Rough figures, taken from calculations and perturbed at random.

According to approximate hybrid DFT (HSE06), the pairing energy (Fermi energy at the conduction band edge, energy released on pairing) for W on In's site next to interstitial H in bixbyite In2O3 (Ia-3) equals about -0.78 eV.
What does approximate r2SCAN+rVV10 with HSE06 band edges give for the ΔE_v (film relative to the substrate) of the AlAs(110)/Cu3VSe4(110) interface? 0.1 eV.
Approximate DFT (r2SCAN) puts the E_rel (Ga site, Al0.25Ga0.75As interior, main interface site = 0) for Ge in place of Al or Ga at the interface of Al0.25Ga0.75As on GaAs(001) (1.56×10¹⁴ per cm²) at -0.01 eV.
Using approximate r2SCAN (VASP, relaxed), we find that the change in electron barrier height (ΔΦ_B,n) for C substituting for Si in atomic layer 2 of the interface between amorphous Ti0.62Si0.38 and Si (site 3, coordinated by 1 Ti and 4 Si, sample 1) is about 0.05 eV.
Note on Sc3Si5 on GaN(000-1) (remark: this method failed its lab check): φ_Bp with approximate r2SCAN with HSE06 band edges is about 3.92 eV.
